Machine-learning estimates, not calculations

Task: estimate the surrogate DFT-HSE06 result for a carbon–chromium defect pair (C(N)–Cr(i)) in β-Si3N4 (remark: shallow levels aren't counted).
Answer: (+/2+) CTL below the CBM 4.62 eV

Q: What does ML-DFT-HSE06 give for a vacancy of O next to interstitial Fe in alpha-Al2O3 (space group R-3c)?
A: The binding energy (isolated defects minus complex) for V(O)⁰ + Fe(i)⁰ ⇌ (V(O)–Fe(i))⁰ is 1.22 eV.

Task: estimate the surrogate DFT-HSE06 result for Mn on Ga's site next to N on As's site in zinc-blende GaAs (space group F-43m).
Answer: binding energy (isolated defects minus complex) for neutral defects 0.37 eV

Task: estimate the ML-estimated DFT-HSE06 result for Fe on Zr's site next to Lu on Zr's site in monoclinic ZrO2 (space group P21/c).
Answer: binding energy (isolated defects minus complex) for Fe(Zr)⁰ + Lu(Zr)⁻ ⇌ (Fe(Zr)–Lu(Zr))⁻ 0.19 eV

Task: estimate the estimated DFT-HSE06 result for Se on O's site next to Sr on Si's site in α-quartz SiO2 (space group P3221).
Answer: binding energy (isolated defects minus complex) for Se(O)⁰ + Sr(Si)⁻ ⇌ (Se(O)–Sr(Si))⁻ 2.39 eV

Q: What does ML-estimated DFT-HSE06 give for a sulfur–cobalt defect pair (S(P)–Co(i)) in GaP (remark: shallow levels aren't counted)?
A: The (+/2+) CTL above the VBM is 1.34 eV.

Q: What does estimated DFT-HSE06 give for a manganese–oxygen defect pair (Mn(Al)–O(N)) in AlN?
A: The binding energy (isolated defects minus complex) for Mn(Al)⁰ + O(N)⁺ ⇌ (Mn(Al)–O(N))⁺ is 0.35 eV.

Q: What does surrogate DFT-HSE06 give for C on Ga's site next to Mg on Ga's site in β-Ga2O3 (space group C2/m)?
A: The binding energy (isolated defects minus complex) for Fermi level at the host's own trapped hole's level is 0.57 eV.

Q: What does ML-DFT-HSE06 give for a beryllium–tin defect pair (Be(Hf)–Sn(Hf)) in baddeleyite-type HfO2?
A: The binding energy (isolated defects minus complex) for E_F = E_v + E_g/2 is 0.24 eV.

Task: estimate the surrogate DFT-HSE06 result for a phosphorus–zirconium defect pair (P(Si)–Zr(Si)) in Si2N2O (space group Cmc2_1).
Answer: binding energy (isolated defects minus complex) for P(Si)⁻ + Zr(Si)⁰ ⇌ (P(Si)–Zr(Si))⁻ 1.06 eV

Q: What does estimated DFT-HSE06 give for diffusion of the Ta(Si)-V(Si) complex in Si (neutral)?
A: The migration barrier is 2.28 eV.

Task: estimate the ML-estimated DFT-HSE06 result for Ag on Si's site next to Cd on Hf's site in HfSiO4 (space group I41/amd).
Answer: binding energy (isolated defects minus complex) for Ag(Si)⁰ + Cd(Hf)⁰ ⇌ (Ag(Si)–Cd(Hf))⁰ 0.99 eV

Q: What does ML-DFT-HSE06 give for Ag on Ga's site next to interstitial F in wurtzite GaN (space group P63mc) (remark: shallow levels aren't counted)?
A: The (-/0) CTL below the CBM is 2.37 eV.

Task: estimate the ML-predicted DFT-HSE06 result for a magnesium–sodium defect pair (Mg(Si)–Na(i)) in 4H-SiC.
Answer: binding energy (isolated defects minus complex) for Mg(Si)²⁻ + Na(i)⁺ ⇌ (Mg(Si)–Na(i))⁻ 1.38 eV

Task: estimate the ML-estimated DFT-HSE06 result for a strontium–iron defect pair (Sr(La)–Fe(i)) in hexagonal La2O3 (space group P-3m1).
Answer: binding energy (isolated defects minus complex) for Sr(La)⁻ + Fe(i)³⁺ ⇌ (Sr(La)–Fe(i))²⁺ 0.71 eV

Task: estimate the ML-DFT-r2SCAN result for N(i) diffusion in CdTe (neutral).
Answer: migration barrier 0.79 eV

Task: estimate the ML-predicted DFT-HSE06 result for a carbon–nitrogen defect pair (C(Zr)–N(i)) in ordered Hf0.5Zr0.5O2 (space group Pc) (alloy with ordered site occupancy) (remark: shallow levels aren't counted).
Answer: (5-/3-) CTL above the VBM 5.25 eV

Task: estimate the ML-DFT-HSE06 result for B on Ge's site next to Mg on Ge's site in rutile GeO2 (space group P42/mnm).
Answer: binding energy (isolated defects minus complex) for E_F = E_v + E_g/2 -0.38 eV

Task: estimate the estimated DFT-HSE06 result for Li migration by the vacancy mechanism in GaSb (space group F-43m) (zinc-blende, on Ga's site, paired with a vacancy of Ga, charge -1).
Answer: migration barrier 1.57 eV

Task: estimate the surrogate DFT-HSE06 result for an yttrium–hydrogen defect pair (Y(Zn)–H(i)) in ZnO.
Answer: binding energy (isolated defects minus complex) for Y(Zn)⁺ + H(i)⁺ ⇌ (Y(Zn)–H(i))²⁺ -0.4 eV

Task: estimate the surrogate DFT-HSE06 result for a cadmium–tin defect pair (Cd(Ge)–Sn(Si)) in zinc-blende Si0.5Ge0.5 (space group F-43m) (alloy with ordered site occupancy).
Answer: binding energy (isolated defects minus complex) for p-type limit, E_F = E_v 0.29 eV

Q: What does ML-predicted DFT-r2SCAN give for vacancy-mediated vanadium diffusion on the cobalt sublattice in hcp Co (space group P6_3/mmc)?
A: The migration barrier is 0.8 eV.

Q: What does ML-predicted DFT-r2SCAN give for W migration by the interstitial mechanism in ZnTe (space group F-43m) (zinc-blende, charge +1)?
A: The migration barrier is 1.06 eV.

Task: estimate the estimated DFT-HSE06 result for Cu incorporated on the B sublattice neighboring Sn incorporated on the B sublattice in BN (space group F$\bar{4}$3m, cubic).
Answer: binding energy (isolated defects minus complex) for Cu(B)⁻ + Sn(B)⁺ ⇌ (Cu(B)–Sn(B))⁰ 0.88 eV

Q: What does ML-predicted DFT-r2SCAN give for Ag(i) diffusion in diamond-cubic C (space group Fd-3m) (neutral)?
A: The migration barrier is 1.92 eV.

Task: estimate the ML-DFT-HSE06 result for diffusion of the Sr(Mg)-V(Mg) complex in MgO (-2 charge state).
Answer: migration barrier 2.41 eV

Task: estimate the ML-predicted DFT-r2SCAN result for diffusion of the Te(Se)-V(Se) complex in ZnSe (neutral).
Answer: migration barrier 2.4 eV

Q: What does ML-predicted DFT-r2SCAN give for As(i) diffusion in bulk 2H-WSe2 (space group P6_3/mmc) (+1 charge state)?
A: The migration barrier is 0.99 eV.

Task: estimate the ML-predicted DFT-HSE06 result for W(i) diffusion in bulk 2H-MoS2 (space group P6_3/mmc) (+2 charge state).
Answer: migration barrier 1.37 eV

Q: What does ML-estimated DFT-HSE06 give for Be on Ga's site next to Zn on Ga's site in CuAu-I ordered InGaAs2 (space group P-4m2) (an ordered alloy)?
A: The binding energy (isolated defects minus complex) for Be(Ga)⁻ + Zn(Ga)⁻ ⇌ (Be(Ga)–Zn(Ga))²⁻ is -0.29 eV.

Q: What does ML-predicted DFT-HSE06 give for an yttrium–hydrogen defect pair (Y(Al)–H(i)) in rhombohedral AlLaO3 (space group R-3c)?
A: The binding energy (isolated defects minus complex) for Y(Al)⁰ + H(i)⁻ ⇌ (Y(Al)–H(i))⁻ is 0.37 eV.

Q: What does ML-predicted DFT-HSE06 give for a scandium–fluorine defect pair (Sc(In)–F(i)) in bixbyite In2O3 (space group Ia-3) (remark: shallow levels aren't counted)?
A: The (-/0) CTL above the VBM is 1.12 eV.